Properties predicted by machine learning for known or invented materials:

Compound; Theory; Remark; Result
interface of AlAs1−xSbx (x = 0.9375) with CdS0.375Se0.375Te0.25 (substrate: InP(001)); ML-HSE06+SOC; this method failed a lab check; band offset CBM(CdS0.375Se0.375Te0.25) − CBM(AlAs0.0625Sb0.9375) -1.0 eV
interface of ZnxCd1−xSe (x = 0.125) with ZnSe1−xTex (x = 0.75) (substrate: GaAs(110)); ML-HSE06+SOC; this method failed a lab check; band offset CBM(ZnSe0.25Te0.75) − CBM(Zn0.125Cd0.875Se) 1.0 eV
interface of In0.375Ga0.625As0.1875P0.8125 with aluminum arsenide (substrate: In0.5Al0.5P(001)); ML-HSE06+SOC; this method failed a lab check; band offset CBM(AlAs) − CBM(In0.375Ga0.625As0.1875P0.8125) 0.0 eV
interface of In0.8125Ga0.1875As0.6875P0.3125 with AlAs1−xSbx (x = 0.9375) (substrate: InP(001)); ML-HSE06+SOC; this method failed a lab check; band offset CBM(AlAs0.0625Sb0.9375) − CBM(In0.8125Ga0.1875As0.6875P0.3125) 0.9 eV
interface of gallium arsenide with Al0.75Ga0.25As0.8125P0.1875 (substrate: GaAs0.5P0.5(001)); ML-HSE06+SOC; this method failed a lab check; band offset CBM(Al0.75Ga0.25As0.8125P0.1875) − CBM(GaAs) -0.1 eV
interface of aluminum phosphide with Al0.625Ga0.375As0.4375P0.5625 (substrate: Al0.25Ga0.75P(001)); ML-HSE06+SOC; this method failed a lab check; band offset CBM(Al0.625Ga0.375As0.4375P0.5625) − CBM(AlP) 0.3 eV
interface of InxAl1−xP (x = 0.6875) with InxGa1−xP (x = 0.8125) (substrate: GaSb(110)); ML-HSE06+SOC; this method failed a lab check; band offset CBM(In0.8125Ga0.1875P) − CBM(In0.6875Al0.3125P) -0.3 eV
In0.125Al0.25Ga0.625P/In0.75Al0.25P on In0.5Al0.5P(001); ML-HSE06+SOC; this method failed a lab check; band offset CBM(In0.75Al0.25P) − CBM(In0.125Al0.25Ga0.625P) 0.1 eV
interface of silicon with Zn0.5Mg0.5S0.875Te0.125 (substrate: In0.3125Ga0.6875As(001)); ML-HSE06+SOC; this method failed a lab check; band offset CBM(Zn0.5Mg0.5S0.875Te0.125) − CBM(Si) 0.9 eV
interface of InxAl1−xN (x = 0.125) with AlxGa1−xN (x = 0.5) (substrate: AlN(0001)); ML-HSE06+SOC; this method failed a lab check; band offset CBM(Al0.5Ga0.5N) − CBM(In0.125Al0.875N) 0.0 eV
interface of Mg0.0625Cd0.125Zn0.8125O with InxGa1−xN (x = 0.125) (substrate: Al0.25Ga0.75N(10−10)); ML-HSE06+SOC; this method failed a lab check; band offset CBM(In0.125Ga0.875N) − CBM(Mg0.0625Cd0.125Zn0.8125O) 0.2 eV
In0.1875Al0.8125P/GaAs0.375P0.625 on GaAs(001); ML-HSE06+SOC; this method failed a lab check; band offset CBM(GaAs0.375P0.625) − CBM(In0.1875Al0.8125P) 0.3 eV
interface of gallium arsenide with AlAs1−xSbx (x = 0.0625) (substrate: Al0.0625Ga0.9375As(001)); ML-HSE06+SOC; this method failed a lab check; band offset CBM(AlAs0.9375Sb0.0625) − CBM(GaAs) 0.1 eV
In0.4375Ga0.5625As/Al0.9375Ga0.0625As0.5Sb0.5 on InP(001); ML-HSE06+SOC; this method failed a lab check; band offset CBM(Al0.9375Ga0.0625As0.5Sb0.5) − CBM(In0.4375Ga0.5625As) 0.9 eV
interface of In0.4375Ga0.5625As0.625P0.375 with Al0.1875Ga0.8125As0.375P0.625 (substrate: GaAs(001)); ML-HSE06+SOC; this method failed a lab check; band offset CBM(Al0.1875Ga0.8125As0.375P0.625) − CBM(In0.4375Ga0.5625As0.625P0.375) 0.3 eV
Zn0.125Mg0.875S0.8125Te0.1875/In0.125Al0.1875Ga0.6875As on GaAs(001); ML-HSE06+SOC; this method failed a lab check; band offset CBM(In0.125Al0.1875Ga0.6875As) − CBM(Zn0.125Mg0.875S0.8125Te0.1875) -0.4 eV
Cd0.3125Mg0.6875Te/Cd0.75Mg0.25Te on CdTe(001); ML-HSE06+SOC; this method failed a lab check; band offset CBM(Cd0.75Mg0.25Te) − CBM(Cd0.3125Mg0.6875Te) -0.4 eV
interface of silicon with Si1−xGex (x = 0.53125) (substrate: Si0.1875Ge0.8125(001)); ML-HSE06+SOC; this method failed a lab check; band offset CBM(Si0.46875Ge0.53125) − CBM(Si) 0.5 eV
interface of ZnxCd1−xSe (x = 0.5625) with AlAs1−xPx (x = 0.25) (substrate: GaP0.625Sb0.375(001)); ML-HSE06+SOC; this method failed a lab check; band offset CBM(AlAs0.75P0.25) − CBM(Zn0.5625Cd0.4375Se) 0.4 eV
interface of In0.1875Ga0.8125As0.4375P0.5625 with In0.25Al0.625Ga0.125As0.75P0.25 (substrate: InP(110)); ML-HSE06+SOC; this method failed a lab check; band offset CBM(In0.25Al0.625Ga0.125As0.75P0.25) − CBM(In0.1875Ga0.8125As0.4375P0.5625) 0.5 eV
interface of InxAl1−xAs (x = 0.0625) with In0.625Al0.375As0.75Sb0.25 (substrate: In0.0625Al0.9375As(001)); ML-HSE06+SOC; this method failed a lab check; band offset CBM(In0.625Al0.375As0.75Sb0.25) − CBM(In0.0625Al0.9375As) -0.2 eV
In0.25Ga0.75As0.1875Sb0.8125/In0.4375Ga0.5625As0.3125Sb0.6875 on GaSb(001); ML-HSE06+SOC; this method failed a lab check; band offset CBM(In0.4375Ga0.5625As0.3125Sb0.6875) − CBM(In0.25Ga0.75As0.1875Sb0.8125) -0.1 eV
interface of In0.125Al0.6875Ga0.1875N with AlxGa1−xN (x = 0.0625) (substrate: In0.125Ga0.875N(0001)); ML-HSE06+SOC; this method failed a lab check; band offset CBM(Al0.0625Ga0.9375N) − CBM(In0.125Al0.6875Ga0.1875N) -0.4 eV
Zn0.0625Cd0.9375Se/CdSe on GaSb(001); ML-HSE06+SOC; this method failed a lab check; band offset CBM(CdSe) − CBM(Zn0.0625Cd0.9375Se) 0.0 eV